Output of a DFT surrogate for possibly hypothetical materials (not simulated directly)

| Formula | Symmetry | Functional | Remark | Result |
|---|---|---|---|---|
| Hf₃PtAl₂ | Cmmm, No. 65 | ML-r2SCAN | probably metallic, and in good metals electrons carry most of the heat | minimum lattice thermal conductivity κ_min 0.662 W/mK |
| Ag₂PdAlTe₄ | I4̄, No. 82 | ML-r2SCAN+rVV10 | - | small-sphere absorption in water over the 400–700 nm range 15.3 μm²/μm³ |
| Rb2Gd4Cu4S9 | C2/m | ML-r2SCAN | - | mean phonon frequency 163 1/cm |
| Tl₂BiOF₅ | I4mm, No. 107 | ML-r2SCAN+U+rVV10 | - | hole DOS mass mdh 4.1 mₑ |
| Ir2AlSi2 | P-3m1 | ML-r2SCAN | - | lowest Drude plasma frequency 4.20 eV |
| B₁₂H₁₂Sr₂Te₂ | P3m1, No. 156 | ML-r2SCAN+rVV10 | - | ΔE(VB1–VB2) 0.002 eV |
| LiIn₂S₃I | Cm, No. 8 | ML-r2SCAN+rVV10 shifted to the HSE06 gap | - | zero-frequency electronic birefringence Δn(0) 0.056 |
| InRuTeO6 | P312 | ML-r2SCAN | - | in-plane (ab) hole effective mass 4.0 mₑ |